Neural-network predictions for known or invented materials (not calculations):

We ran ML-r2SCAN+rVV10 with HSE06 band edges on a film of cubic SrTiO3(100) on tetragonal AgAlSe2(101) and found that its valence offset (film less substrate) is -2.1 eV. When Ge on Te's site in Al2SiTe [I-42d] is calculated with an ML model of the study of a defect (r2SCAN, against HSE06's band edges) (remark: further charges may be stable), the defect's formation energy in mid-gap, under the growth that favours it is 1.4 eV. We ran ML-r2SCAN+rVV10 on bilayer Al3Se4 (remark: this method failed a lab check) and found that its work of separation is 0.27 J/m². When rhombohedral GePdF6 [R-3] is calculated with ML-HSE, the predicted band gap is 4.3 eV. When the (213) surface plane of tetragonal Zr4NbZn3 [I4/mcm] is calculated with ML-r²SCAN, the adsorption energy of H by r2SCAN is -1.3 eV. When crystalline VTaC2 on top of HfO2, with 4.5 interfacial O atoms per nm² is calculated with ML-r²SCAN (remark: a learned potential made the glass; this method failed a lab check), the effective work function is 3.9 eV. When Ti3AlC2 on top of CdTe(001) is calculated with ML-r2SCAN with HSE06 band edges (remark: this method failed a lab check), the electron barrier is 0.3 eV. When a Cl_i center in orthorhombic ScOCl [Pnma] (in the growth that favours it most) is calculated with ML-r2SCAN+rVV10 with HSE06 band edges (remark: further charges may be stable), the formation energy with Fermi level in mid gap is 1.5 eV. When La2Ni3 on top of GaN(000-1) is calculated with ML-r2SCAN with HSE06 band edges (remark: this method failed a lab check), the electron barrier is 0.9 eV. We ran ML-r2SCAN+rVV10 on fcc Ag(111) deposited on half-Heusler TaRuSb(100) (remark: this method failed a lab check) and found that its work of separation is 2.1 J/m². We ran ML-r²SCAN on Mg3La on In2AsP(001) and found that its interface energy is -1.3 J/m². When a dilute Y impurity in cubic Mn [P4132] is calculated with ML-r²SCAN, the heat of solution from its element is 1.0 eV.